Neural-network predictions for known or invented materials.

When BiTi2O5 (No. 55) (at a temperature of 300 K) is calculated with ML-r2SCAN+U, the lattice contribution to thermal conductivity in the isotopically pure limit is 2.66 W/m-K. We ran ML-r2SCAN+rVV10 on BaSnS2 (Pm) (at 300 K) and found that its lattice contribution to thermal conductivity in the isotopically pure limit is 2.25 W/m-K. We ran ML-r²SCAN on Si15As11 (No. 10) (temperature: 300) and found that its average lattice thermal conductivity κL at room temperature without isotope scattering (Boltzmann transport equation, r2SCAN) is 24.1 W/m-K. We ran ML-r2SCAN+rVV10 on Li2BeHfSe4 (No. 82) (at a temperature of 300 K) and found that its lattice contribution to thermal conductivity in the isotopically pure limit is 4.6 W/m-K. When Ca2MgSb2 (Cmc21) (temperature: 300) is calculated with ML-r2SCAN+rVV10, the average lattice thermal conductivity κL at room temperature without isotope scattering (Boltzmann transport equation, r2SCAN) is 1.84 W/m-K. We ran ML-r²SCAN on Mg3BiN (Pm-3m) (at 300 K) and found that its lattice contribution to thermal conductivity in the isotopically pure limit is 6.8 W/m-K. We ran ML-r2SCAN+rVV10 on ZnAlAsSe (No. 160) (temperature: 300) and found that its average lattice thermal conductivity κL at room temperature without isotope scattering (Boltzmann transport equation, r2SCAN) is 20.5 W/m-K. We ran ML-r²SCAN on diboron trioxide (No. 43) (at a temperature of 300 K) and found that its lattice contribution to thermal conductivity in the isotopically pure limit is 4.7 W/m-K.